rhombohedral barium titanate (space group R3m), N-on-O substitution by ML-r²SCAN with HSE06 band edges (remark: further charges may be stable) => acceptor ionization energy (0/1-) 1.74 eV
film of crystalline Mo3Pd on amorphous hafnium oxide, with 4.5 O/nm² at the interface by ML-r²SCAN (remark: a learned potential made the glass) => work per unit area to separate the interface without relaxation 2.75 J m⁻²
monoclinic Ti3SnO7 (space group P21) by ML-r²SCAN => heat of formation -2.95 eV/atom
In0.1875Al0.6875Ga0.125As0.75Sb0.25/In0.5625Ga0.4375As heterojunction (substrate: In0.625Al0.375As(001)) by ML-HSE06 + SOC (remark: this method failed a lab check) => valence band lineup (first layer measured from the second layer) -0.06 eV